ML-r2SCAN predicts that BaIrZn2Al [Imm2] has an rms band velocity at the Fermi level of 5.53 ×10⁵ m/s.